Surrogate-model predictions

IrO₂(101)/Zn(0001) interface
functional: ML-r2SCAN+rVV10
remark: this method has passed no lab check, and failed one on pairs that react
work of separation: 2.16 J/m²

hexagonal AuSn(101̄0) on tetragonal IrO₂(101)
functional: ML-r2SCAN+rVV10
work of separation: 1.79 J/m²

cubic SmRh(111) on monoclinic Cu₆Sn₅(110)
functional: ML-r2SCAN+rVV10
work of separation: 2.87 J/m²

cubic PbTe(100) on orthorhombic KAs(001)
functional: ML-r2SCAN+rVV10
work of separation: 0.45 J/m²

Pbam Y4C5(100) on Pmc21 AlInN2(100) [wurtzite (11-20)]
functional: ML-r2SCAN+rVV10
remark: this method failed a lab check: work of separation
work of separation: 1.91 J/m²

Pnma TiB(001) on I-4 Cu2ZnGeTe4(001)
functional: ML-r2SCAN+rVV10
remark: this method failed a lab check: work of separation
work of separation: 2.83 J/m²

orthorhombic Ni₂Ge(100) on cubic Nb₃Au(100)
functional: ML-r2SCAN+rVV10
work of separation: 3.89 J/m²

Pm-3m NbO(110) on Fm-3m Pd(111)
functional: ML-r2SCAN+rVV10
work of separation: 2.9 J/m²

cubic NaCl(100) on trigonal CaMg₂Sb₂(0001)
functional: ML-r2SCAN+rVV10
work of separation: 0.46 J/m²

rhombohedral PdCoO₂(0001) on orthorhombic GdAlO₃(110)
functional: ML-r2SCAN+rVV10
remark: this method failed a lab check: work of separation
work of separation: 2.28 J/m²

orthorhombic VB(001) on cubic Cr(100)
functional: ML-r2SCAN+rVV10
work of separation: 4.88 J/m²

tetragonal ZrSiO₄(110) on rhombohedral BaSiF₆(112̄0)
functional: ML-r2SCAN+rVV10
work of separation: 0.34 J/m²

orthorhombic Sr₃Sn₂O₇(100) on tetragonal Cu₂S(101)
functional: ML-r2SCAN+rVV10
work of separation: 0.76 J/m²

I4/mmm In(001) on C2/m NbTe2(10-1)
functional: ML-r2SCAN+rVV10
work of separation: 0.59 J/m²

hexagonal NiAs(101̄0) on orthorhombic AlGaN₂(100) [wurtzite (11-20)]
functional: ML-r2SCAN+rVV10
remark: this method failed a lab check: work of separation
work of separation: 1.07 J/m²

cubic SrZrO₃(100) on trigonal SrZn₂P₂(101̄1)
functional: ML-r2SCAN+rVV10
work of separation: 1.22 J/m²

I4/mmm Bi2O2Te(103) on P63mc PbI2(0001)
functional: ML-r2SCAN+rVV10
work of separation: 0.26 J/m²

cubic AuZn(100) on monoclinic In₂Ge₂O₇(110)
functional: ML-r2SCAN+rVV10
remark: this method failed a lab check: work of separation
work of separation: 1.8 J/m²

trigonal Ta₂N(101̄0) on tetragonal ZnP₂(001)
functional: ML-r2SCAN+rVV10
remark: this method failed a lab check: work of separation
work of separation: 2.31 J/m²

cubic Co₂MnSn(110) on cubic TiN(100)
functional: ML-r2SCAN+rVV10
work of separation: 2.25 J/m²

cubic NdTe(100) on orthorhombic ThSe₂(001)
functional: ML-r2SCAN+rVV10
remark: this method failed a lab check: work of separation
work of separation: 0.86 J/m²

Fddd TiSi2(010) on P-3m1 CaMg2Bi2(0001)
functional: ML-r2SCAN+rVV10
remark: this method failed a lab check: work of separation
work of separation: 1.55 J/m²

R-3m Sr2NI(0001) on Pnma BaCu2S2(101)
functional: ML-r2SCAN+rVV10
work of separation: 0.94 J/m²

cubic Pd(111) on hexagonal CdS(112̄0)
functional: ML-r2SCAN+rVV10
remark: this method failed a lab check: work of separation
work of separation: 1.6 J/m²